# Surrogate-model predictions for known or invented materials (not simulated directly)

rhombohedral BiAlO3 (11-20)/cubic CeO2 (110) stack / ML-r2SCAN+rVV10 (remark: this method failed a lab check) / work of separation 1.57 J/m²
Sc4Ru2Cu (R-3m), (0001) facet / ML-r2SCAN meta-GGA / work function φ 2.97 eV
Mg3TiPt4 (P4/mmm) / ML-r2SCAN meta-GGA / ħω_p 5.06 eV
stack of two NbCoTe4 monolayers / ML-r2SCAN+rVV10 (remark: this method failed a lab check) / work of separation 0.365 J/m²
Hf7ZrGe7RhO32 (P2/c), temperature: 300 / ML-r2SCAN meta-GGA / mean κ_lat at 300 K with no phonon–isotope scattering (r2SCAN phonon BTE) 7.1 W/(m·K)
amorphous Si0.51Ta0.32Mg0.13Ti0.04O2.03 / ML-r2SCAN meta-GGA (remark: a learned potential made the glass) / predicted bandgap with tail states 3.60 eV
La3Cu2Ge2PS8 (Pca21), (011) surface / ML-r2SCAN+rVV10 / ionisation energy 5.03 eV
magnesium niobate (P42/mnm), (100) facet, from the bulk band edges / ML-r2SCAN meta-GGA / ionisation energy 8.07 eV
ReO3-type scandium fluoride, Co-on-Sc substitution (Co_{Sc}) / ML-HSE06 hybrid DFT (remark: further charges may be stable) / (1-/0) level relative to the valence band maximum 3.85 eV
amorphous Sn44As32Si24 oxide / ML-r2SCAN+rVV10 (remark: a learned potential made the glass) / density 4.61 g/cm^3
amorphous Mg0.55Si0.45OxNy (N/(N+O) = 0.39) / ML-r2SCAN with HSE06's shift (remark: a learned potential made the glass; this method failed a lab check) / predicted E_Tauc 4.60 eV
BaMgCo(PO4)2 (P-1) / ML-r2SCAN+U (remark: without LO-TO splitting) / highest-frequency Γ mode without LO–TO splitting 1154 cm^-1